Machine-learning estimates.

When Mn2O5W (space group Immm, orthorhombic) (at 300 K) is calculated with ML-r2SCAN+U, the coherence contribution to lattice thermal conductivity in percent is 16.4.

When KLaGeSe4 (space group P21) (at 300 K) is calculated with ML-r2SCAN+rVV10, the coherence contribution to lattice thermal conductivity in percent is 20.4.

When AlMn2O6Zn (space group P1, triclinic) (at 300 K) is calculated with ML-r2SCAN+U, the coherence contribution to lattice thermal conductivity in percent is 3.8.

We ran ML-DFT-r2SCAN on AgSe7SiY3 (space group P63, hexagonal) (at 300 K) and found that its coherence contribution to lattice thermal conductivity in percent is 19.3.

When F6PdTl2 (space group P42/mnm, tetragonal) (at 300 K) is calculated with ML-DFT-r2SCAN, the coherence contribution to lattice thermal conductivity in percent is 34.7.

When Cl3Nd3O6Te (space group P63/m, hexagonal) (at 300 K) is calculated with ML-DFT-r2SCAN, the coherence contribution to lattice thermal conductivity in percent is 13.3.

We ran ML-r2SCAN+rVV10 on CsNa2NiO10Ti4 (space group P21, monoclinic) (at 300 K) and found that its coherence contribution to lattice thermal conductivity in percent is 18.2.

When Ca2MgO12Pb3Se3 (space group Imm2, orthorhombic) (at 300 K) is calculated with ML-DFT-r2SCAN, the coherence contribution to lattice thermal conductivity in percent is 46.0.

We ran ML-DFT-r2SCAN on F4Sn (space group P42/m, tetragonal) (at 300 K) and found that its coherence contribution to lattice thermal conductivity in percent is 10.7.

When AgCr4PrSe8 (space group F-43m, cubic) (at 300 K) is calculated with ML-DFT-r2SCAN, the coherence contribution to lattice thermal conductivity in percent is 5.5.

When ordered NaInSe0.5S1.5 (space group C2, monoclinic) (at 300 K) is calculated with ML-r2SCAN+rVV10, the coherence contribution to lattice thermal conductivity in percent is 7.7.

When Ga2MgSe3Te (space group P1, triclinic) (at 300 K) is calculated with ML-r2SCAN+rVV10, the coherence contribution to lattice thermal conductivity in percent is 0.8.

When O4TaY (space group P2/c, monoclinic) (at 300 K) is calculated with ML-DFT-r2SCAN, the coherence contribution to lattice thermal conductivity in percent is 5.0.

We ran ML-DFT-r2SCAN on CaNaVO4 (space group Pnma) (at 300 K) and found that its coherence contribution to lattice thermal conductivity in percent is 14.4.

When mullite-type Bi2Ga4O9 (at 300 K) is calculated with ML-DFT-r2SCAN, the coherence contribution to lattice thermal conductivity in percent is 12.5.

We ran ML-r2SCAN+U on CuFe2Li3MnO7 (space group P-1, triclinic) (at 300 K) and found that its coherence contribution to lattice thermal conductivity in percent is 9.7.

When In2MoO6 (space group I41/acd, tetragonal) (at 300 K) is calculated with ML-DFT-r2SCAN, the coherence contribution to lattice thermal conductivity in percent is 27.2.

We ran ML-r2SCAN+rVV10 on GeS2 (space group I-42d) (at 300 K) and found that its coherence contribution to lattice thermal conductivity in percent is 1.0.

We ran ML-DFT-r2SCAN on CuMo3O8 (space group P21/c, monoclinic) (at 300 K) and found that its coherence contribution to lattice thermal conductivity in percent is 24.5.

We ran ML-DFT-r2SCAN on Al2Cd5S8 (space group I-4m2, tetragonal) (at 300 K) and found that its coherence contribution to lattice thermal conductivity in percent is 3.0.

When Cu4O5Zn (space group P3, trigonal) (at 300 K) is calculated with ML-r2SCAN+U, the coherence contribution to lattice thermal conductivity in percent is 5.1.

We ran ML-r2SCAN+rVV10 on PS4Y (space group P21/m, monoclinic) (at 300 K) and found that its coherence contribution to lattice thermal conductivity in percent is 4.2.

We ran ML-DFT-r2SCAN on GeNb2O6 (space group Cc, monoclinic) (at 300 K) and found that its coherence contribution to lattice thermal conductivity in percent is 11.9.

When BaKS4Sb (space group P21/m, monoclinic) (at 300 K) is calculated with ML-r2SCAN+rVV10, the coherence contribution to lattice thermal conductivity in percent is 35.7.